A fitted model's guesses for known or invented materials.

Calculations on ML arsenene in contact with Re(10-10) with ML-r2SCAN+rVV10 yield an unrelaxed separation energy per unit area of 3.56 J/m2.

Calculations on Bi2O2(SO3) (Aem2) with ML-r2SCAN+rVV10 (remark: without LO-TO splitting) yield a maximum zone-center phonon frequency (no LO-TO splitting) of 1057 cm^-1.

With ML-DFT (r2SCAN), we obtain for the Cl–O exchange defect in orthorhombic CsNO2Cl2 (Pnma) (charge: 0) an energy cost of swapping two nearby atoms of 2.25 eV.

Calculations on the Al2O3–largely disordered La3Mg interface, interfacial oxygen 7 nm⁻² with ML-DFT (r2SCAN) (remark: a learned potential made the glass) yield an unrelaxed interfacial separation energy per unit area of 2.92 J/m2.

Calculations on hexagonal TbAg3Si2O7 (P63/m) with ML-DFT (r2SCAN) yield an electronic part of the relative permittivity at the r²SCAN level of 3.68.

Calculations on triclinic In2TaF6 (P-1) with ML-r2SCAN+U yield an electron effective mass of 1.32 m0.

Calculations on orthorhombic MgCdPu2O8 (Cmmm) with ML-r2SCAN+U yield a modulus of rigidity of 50 GPa.

With ML-HSE06 on a learned potential's paths, we obtain for Cl_{i} diffusion in orthorhombic Tl2PbPaCl8 (Pmmm) (ion charge: -1, path: the easiest) a migration barrier Em of 0.53 eV.

With ML-DFT (r2SCAN), we obtain for Au2CuAl (Cm) a modulus of rigidity of 34.0 GPa.

Calculations on MgRuGa5 (P4/mmm) with ML-DFT (r2SCAN) yield an incompressibility of 90 GPa.

Calculations on LiCa3Ru9N4 (Aea2) with ML-DFT (r2SCAN) yield a formation energy per atom of -0.32 eV per atom.

Calculations on amorphous Sb54La38Mg8 oxynitride with 34% N with ML-DFT (r2SCAN) (remark: a learned potential made the glass) yield an E_form of -1.90 eV per atom.

Calculations on melt-quenched amorphous Si25.3Zr6.5Y2.5B1.8O51.1N12.8 with ML-r2SCAN with HSE06's shift (remark: a learned potential made the glass; this method failed a lab check) yield a predicted optical band gap (Tauc) of 4.53 eV.

With ML-r2SCAN with hybrid band edges, we obtain for 4H-SiC with an Al0.9Mg0.1O1.45 overlayer (remark: a learned potential made the glass; this method failed a lab check) a ΔEc (barrier for electrons) of 0.89 eV.

Calculations on trigonal AgGaSnS4 (P3121) with ML-r2SCAN+rVV10 yield a predicted bandgap of 1.55 eV.

With ML-DFT (r2SCAN), we obtain for monoclinic Ba2NdReO6 (C2/m) (remark: 4f levels left out) a predicted bandgap of 0.00 eV.

With ML-r2SCAN+rVV10, we obtain for monoclinic Ba2LaAl2Sb4 (C2/m) a modulus of rigidity of 19.3 GPa.

With ML-DFT (r2SCAN), we obtain for tetragonal Y2LaTaO (P4/mmm) a plasma frequency ωp of 3.11 eV.

With ML-r2SCAN+U, we obtain for monoclinic KBaRhMo3O12 (Cc) a modulus of rigidity of 25.5 GPa.

With ML-r2SCAN+rVV10 with HSE06 band edges, we obtain for SnSe(010) [Cmcm] with a PtCoO2(0001) [R-3m] overlayer (remark: this method failed a lab check) an n-type SBH of -0.07 eV.

With ML-r2SCAN+rVV10, we obtain for Pnma CaTiO3(010) on F-43m TiNiSn(100) (remark: this method failed a lab check) a work of separation of 1.78 J/m2.

Calculations on a (010)-oriented orthorhombic ScAgAu2 surface (Pmmn) with ML-RPBE yield an O adsorption energy (RPBE) of -0.58 eV.

With ML-r2SCANh, we obtain for triclinic Sr2InSbN4 (P1) a formation energy per atom of -0.40 eV per atom.

Calculations on InS(010) [Pnnm] with a FeCo(110) [Pm-3m] overlayer with ML-r2SCAN+rVV10 with HSE06 band edges (remark: this method failed a lab check) yield an n-type SBH of 0.70 eV.